Output of a DFT surrogate for real and hypothetical materials.

When monolayer α-In2Se3 (tetrahedral In down) on NbSe2 is calculated with ML-r²SCAN+rVV10, the unrelaxed W_sep is 0.24 J/m2. We ran ML-r2SCAN on GaSe2Sb (R3m, No. 160) and found that its ΔEf is -0.38 eV/atom. We ran ML-HSE06 on a learned potential's paths on vacancy-mediated gallium self-diffusion in Ga2NP (P-4m2, No. 115) (ion charge: 3, path: the easiest) and found that its migration energy is 1.64 eV. When Al3Fe2C4 (P63/mmc, No. 194) is calculated with ML-r2SCAN, the bulk modulus is 192 GPa. We ran ML-r²SCAN with hybrid band edges on the interface between a-Ti0.6Si0.4O2 and Si (remark: a learned potential made the glass; this method failed a lab check) and found that its conduction-band edge of the insulator above that of the semiconductor is 0.71 eV. When the (001) surface of ZnPdAlO4 (C2/m) is calculated with ML-r2SCAN, the specific surface energy is 1.22 J/m2. When the Co_Ga defect in GaBeAgTe3 (P212121, No. 19) is calculated with an ML model of the study of a defect (r²SCAN, against HSE06's band edges, with one trapped carrier's self-interaction removed) (remark: further charges may be stable), the ΔHf of the defect at EF = E_VBM + Eg/2 in its most favorable growth limit is 0.30 eV. When the H_i defect in alpha-terbium(III) sulfide is calculated with ML-HSE06 (remark: further charges may be stable; 4f levels left out), the donor level (1+/0) above Ev is 1.28 eV. When amorphous Sn40Zn28Zr26In6 oxide is calculated with ML-r²SCAN+rVV10 (remark: a learned potential made the glass), the formation energy E_f is -2.26 eV/atom. When a-Al-Si-Y-O (cation ratio Al:Si:Y = 49:32:19) is calculated with an ML model of a learned potential, the mass density (ρ) is 3.15 g/cm³. When bilayer WSe2 is calculated with ML-r²SCAN+rVV10 (remark: this method failed a lab check), the interlayer separation energy is 0.350 J/m2. We ran ML-r²SCAN+U on V8Nb7SiO32 (P1, No. 1) and found that its shear elastic modulus is 99 GPa. When Rh2InSn (I4/mmm) is calculated with ML-r2SCAN, the Drude plasma energy ħΩ_p is 5.84 eV. When amorphous gallium-tantalum-indium alloy (55 at.% Ga, 30 at.% Ta and 15 at.% In) is calculated with ML-r²SCAN+rVV10 (remark: a learned potential made the glass), the mass density (ρ) is 9.92 g/cm³. When the AgNb0.5Ta0.5O3/LaY0.25Al0.75O3 interface, pseudomorphic on LSAT(001) is calculated with an ML model of a dielectric-dependent hybrid with spin–orbit coupling (remark: this method failed a lab check), the valence-band edge of the first layer above that of the second layer is 0.90 eV. When α2-Ti3Al(0001)/matlockite-type PbIF(001) is calculated with ML-r²SCAN+rVV10 (remark: this method failed a lab check), the work of interfacial separation is 1.07 J/m2.